Estimated by a model fitted to DFT

1. baddeleyite-type HfO2, first-neighbour pair formed by the Ti_Hf substitutional defect and Mn at an interstitial site: estimated HSE06 (remark: shallow levels aren't counted) +3/+2 charge-state transition energy above the VBM 2.15 eV
2. monoclinic ZrO2, C_Zr-Ca_Zr pair: surrogate HSE06 (remark: shallow levels aren't counted) 0/-2 level relative to the VBM 1.62 eV
3. HfZrO4 in Pc, P_O substitution paired with Ta substituting for Hf, an ordered alloy: estimated HSE06 (remark: shallow levels aren't counted) (+8/+6) level measured from the valence band maximum 1.22 eV
4. zircon (ZrSiO4), Ba_Si-Ga_Zr complex: estimated HSE06 (remark: shallow levels aren't counted) position of the +1/0 level above the VBM 0.83 eV
5. C-type Y2O3, vacant yttrium site beside carbon on the oxygen site: ML-predicted HSE06 (remark: shallow levels aren't counted) transition level above valence band (+5/+3) 1.56 eV
6. alpha-Al2O3 in R-3c, nearest-neighbour configuration of a vacancy on the Al sublattice and interstitial O: ML-estimated HSE06 (remark: shallow levels aren't counted) +3/+2 level relative to the VBM 0.22 eV
7. BN in F-43m, Ta_B-V_B pair: ML-predicted HSE06 (remark: shallow levels aren't counted) thermodynamic 0/-1 level above the valence band 3.04 eV
8. wurtzite GaN, complex of hafnium replacing a gallium atom and tantalum substituting for gallium: ML-estimated HSE06 (remark: shallow levels aren't counted) thermodynamic charge transition level (+2/+1) from the valence band 2.37 eV
9. beta-Ga2O3 in C2/m, C_O-Lu_Ga complex: surrogate HSE06 (remark: shallow levels aren't counted) +1/0 ionization level above the VBM 2.66 eV
10. wurtzite AlN, chlorine in an interstitial position complexed with vanadium in an interstitial position: ML-HSE06 (remark: shallow levels aren't counted) (0/+) defect level above the top of the valence band 3.37 eV
11. bulk 2H-WS2, Be atom occupying a W site next to Te in place of one S atom: estimated HSE06 (remark: shallow levels aren't counted) ε(-2/-3) referenced to the valence band edge 1.13 eV
12. A-type La2O3, single Cr interstitial paired with substitutional Y on the La site at nearest-neighbour distance: ML-predicted HSE06 (remark: shallow levels aren't counted) transition level above valence band (0/-1) 4.74 eV